Estimated by a model fitted to DFT

| Formula | Symmetry | System | Theory | Migration barrier [eV] |
|---|---|---|---|---|
| gallium arsenide GaAs | - | diffusion of the C_As-V_As complex, q = -1 | ML-predicted DFT-HSE06 | 2.62 |
| wurtzite BeO | - | Fe interstitial migration, q = +3 | estimated DFT-HSE06 | 1.73 |
| bixbyite Sc2O3 | - | diffusion of the Mn_Sc-V_Sc complex, q = +1 | surrogate DFT-r2SCAN | 2.72 |
| TaN | P-6m2 | Ga migration by the vacancy mechanism, WC-type, on N's site, paired with a vacancy of N | estimated DFT-r2SCAN | 4.96 |
| zinc-blende ZnS | - | diffusion of the Ge_Zn-V_Zn complex, q = 0 | surrogate DFT-r2SCAN | 1.79 |
| zinc selenide ZnSe | - | Co interstitial migration, q = +1 | estimated DFT-r2SCAN | 0.53 |
| Cu | - | diffusion of the K_Cu-V_Cu complex | ML-DFT-r2SCAN | 1.41 |
| cadmium telluride CdTe | - | Bi interstitial migration, q = +3 | ML-estimated DFT-HSE06 | 1.15 |
| corundum Al2O3 | - | W interstitial migration, q = +6 | surrogate DFT-HSE06 | 4.99 |
| zircon-type HfSiO4 | - | vanadium interstitial migration, q = +5 | surrogate DFT-r2SCAN | 1.04 |
| diamond-cubic C | - | diffusion of the Mo_C-V_C complex, q = -1 | ML-predicted DFT-r2SCAN | 7.89 |
| β-Si3N4 | - | Ga interstitial migration, q = -1 | ML-DFT-r2SCAN | 0.19 |